# Values estimated by a neural network for possibly hypothetical materials

Q: What does ML-r2SCAN+rVV10 give for LaZn5 (10-10) [P6/mmm] with a Zr (10-10) [P63/mmc] overlayer (remark: this method failed a lab check)?
A: The work of separation per unit area is 3.4 J m⁻².